Task: estimate the ML-r2SCAN shifted to the HSE06 gap result for Sr2CaH6 (P-3m1).
Answer: E_onset (direct absorption, α = 10/μm) 4.13 eV

Q: What does ML-r2SCAN shifted to the HSE06 gap give for orthorhombic MgCa3Si2 (No. 26)?
A: The E_onset (direct absorption, α = 10/μm) is 1.57 eV.

Q: What does ML-r2SCAN shifted to the HSE06 gap with spin–orbit coupling give for triclinic ordered Ba0.5Ca0.5Zr4P6O24 (No. 2)?
A: The E_onset (direct absorption, α = 10/μm) is 6.44 eV.

Task: estimate the ML-r2SCAN+U shifted to the HSE06 gap result for monoclinic Ni3NbO6 (No. 5).
Answer: E_onset (direct absorption, α = 10/μm) 1.99 eV

Q: What does ML-r2SCAN shifted to the HSE06 gap give for orthorhombic LiLaP2O7 (No. 62)?
A: The E_onset (direct absorption, α = 10/μm) is 8.03 eV.

Q: What does ML-r2SCAN+rVV10 shifted to the HSE06 gap give for Ca10Mg2Cd5Se13S4 (Cm)?
A: The E_onset (direct absorption, α = 10/μm) is 3.74 eV.

Task: estimate the ML-r2SCAN+U shifted to the HSE06 gap result for SrZn2Ti2O7 (Fmm2).
Answer: E_onset (direct absorption, α = 10/μm) 4.88 eV

Q: What does ML-r2SCAN shifted to the HSE06 gap give for monoclinic TmWO4Cl (No. 12)?
A: The E_onset (direct absorption, α = 10/μm) is 5.85 eV.

Q: What does ML-r2SCAN+rVV10 shifted to the HSE06 gap give for monoclinic RbCrSiS4 (No. 6)?
A: The E_onset (direct absorption, α = 10/μm) is 3.46 eV.

Q: What does ML-r2SCAN shifted to the HSE06 gap give for monoclinic KMn(CN)3 (No. 14)?
A: The E_onset (direct absorption, α = 10/μm) is 2.51 eV.

Q: What does ML-r2SCAN+rVV10 shifted to the HSE06 gap give for C14H13NP7 (Cm)?
A: The E_onset (direct absorption, α = 10/μm) is 3.35 eV.

Task: estimate the ML-r2SCAN+rVV10 shifted to the HSE06 gap result for CsRb2InBr6 (R3).
Answer: E_onset (direct absorption, α = 10/μm) 4.67 eV

Task: estimate the ML-r2SCAN shifted to the HSE06 gap result for KHgF3 (Pnma).
Answer: E_onset (direct absorption, α = 10/μm) 5.05 eV

Q: What does ML-r2SCAN shifted to the HSE06 gap give for orthorhombic YAgOS (No. 54)?
A: The E_onset (direct absorption, α = 10/μm) is 3.84 eV.

Task: estimate the ML-r2SCAN+U shifted to the HSE06 gap result for rhombohedral Li3V5Co6O21 (No. 160).
Answer: E_onset (direct absorption, α = 10/μm) 3.11 eV

Task: estimate the ML-r2SCAN+rVV10 shifted to the HSE06 gap result for orthorhombic rubidium cadmium bromide (No. 62).
Answer: E_onset (direct absorption, α = 10/μm) 4.96 eV

Q: What does ML-r2SCAN+rVV10 shifted to the HSE06 gap give for triclinic C10H26IKN2O6 (No. 2)?
A: The E_onset (direct absorption, α = 10/μm) is 6.41 eV.

Task: estimate the ML-r2SCAN shifted to the HSE06 gap result for Na2SO3 (P21/c).
Answer: E_onset (direct absorption, α = 10/μm) 6.51 eV

Q: What does ML-r2SCAN+rVV10 shifted to the HSE06 gap give for monoclinic P7H4N2O2Se (No. 8)?
A: The E_onset (direct absorption, α = 10/μm) is 3.10 eV.

Task: estimate the ML-r2SCAN+U shifted to the HSE06 gap result for CaCrNi2As2O11 (P-1).
Answer: E_onset (direct absorption, α = 10/μm) 2.54 eV

Q: What does ML-r2SCAN+rVV10 shifted to the HSE06 gap give for hexagonal C14H12Cl4Fe (No. 174)?
A: The E_onset (direct absorption, α = 10/μm) is 5.14 eV.

Q: What does ML-r2SCAN+rVV10 shifted to the HSE06 gap give for orthorhombic AgAlI3Br (No. 62)?
A: The E_onset (direct absorption, α = 10/μm) is 4.91 eV.

Q: What does ML-r2SCAN+rVV10 shifted to the HSE06 gap give for B11H8Cl2 (P-1)?
A: The E_onset (direct absorption, α = 10/μm) is 6.19 eV.

Task: estimate the ML-r2SCAN+rVV10 shifted to the HSE06 gap result for Cs2PtC18H18Cl6 (P-3m1).
Answer: E_onset (direct absorption, α = 10/μm) 3.74 eV

Q: What does ML-r2SCAN shifted to the HSE06 gap give for monoclinic Ba16SbP7O24N8 (No. 8)?
A: The E_onset (direct absorption, α = 10/μm) is 5.18 eV.

Task: estimate the ML-r2SCAN shifted to the HSE06 gap result for NpAsO4 (Pna21).
Answer: E_onset (direct absorption, α = 10/μm) 4.36 eV

Task: estimate the ML-r2SCAN+rVV10 shifted to the HSE06 gap result for Cs2HBr (R-3m).
Answer: E_onset (direct absorption, α = 10/μm) 4.74 eV

Q: What does ML-r2SCAN shifted to the HSE06 gap with spin–orbit coupling give for Sc3H11RhC17S8 (Fdd2)?
A: The E_onset (direct absorption, α = 10/μm) is 1.84 eV.

Task: estimate the ML-r2SCAN+rVV10 shifted to the HSE06 gap result for Fr2AgYCl6 (Fm-3m).
Answer: E_onset (direct absorption, α = 10/μm) 6.08 eV

Q: What does ML-r2SCAN shifted to the HSE06 gap with spin–orbit coupling give for monoclinic BNF3 (No. 15)?
A: The E_onset (direct absorption, α = 10/μm) is 9.22 eV.

Q: What does ML-r2SCAN+U shifted to the HSE06 gap give for orthorhombic Sc2V3O8 (No. 61)?
A: The E_onset (direct absorption, α = 10/μm) is 1.95 eV.

Q: What does ML-r2SCAN shifted to the HSE06 gap with spin–orbit coupling give for tetragonal KMgHF2 (No. 121)?
A: The E_onset (direct absorption, α = 10/μm) is 7.15 eV.